Learned estimates of DFT results for real and hypothetical materials (not simulated directly):

ML-HSE06 + spin-orbit coupling gives the In0.1875Ga0.8125As0.25Sb0.75/MgS1−xSex (x = 0.6875) heterojunction on InP(001) (remark: this method failed a lab check) a ΔEc (second layer relative to the first layer) of 0.49 eV.

ML-r2SCAN+D3 predicts that amorphous Sb23Si13Te52Ge12 (remark: a learned potential made the glass) has an estimated band gap (tail states excluded) of 1.11 eV.

ML-r2SCAN, quasi-harmonic to first order gives ZrNbAs2 [R3m] a r2SCAN-calculated average linear thermal expansivity at room temperature of 8.1 ×10⁻⁶ K⁻¹.

ML-HSE06 + spin-orbit coupling predicts that the HgS/InP heterojunction on InP(001) (remark: this method failed a lab check) has a ΔEc (second layer relative to the first layer) of 0.93 eV.

ML-r²SCAN predicts that the (010) surface plane of HgZn2Te3 [Imm2] has a surface energy γ of 0.23 J/m².

ML-r2SCAN+U+rVV10 gives CuCoF3 [Pmma] an estimated Eg of 1.13 eV.

ML-r²SCAN predicts that Se in Ru at 750 K has a grain boundary segregation free energy of -1.20 eV.

ML-r2SCAN with HSE06's shift predicts that a-HfO2-TiO2-GeO2 (molar ratio 57:32:11) (remark: a learned potential made the glass; this method failed a lab check) has an estimated optical gap E_opt from Tauc extrapolation of 4.32 eV.

ML-r²SCAN gives a-Si0.85B0.08Y0.07O1.78N0.09 (remark: a learned potential made the glass) a zero-frequency dielectric constant of 4.64.

ML-r²SCAN predicts that Cd2(LaO3)(OH) [Pbca] has an ε(0) of 15.7.

ML-r²SCAN predicts that Ba2Ca2ZnSi2O13 [P1] has a clamped-ion permittivity ε∞ computed with the r2SCAN functional of 2.97.

ML-r2SCAN+rVV10 with HSE06 band edges gives an Al3Sc(111)/SnO2(101) (rutile type) stack an n-SBH of -0.39 eV.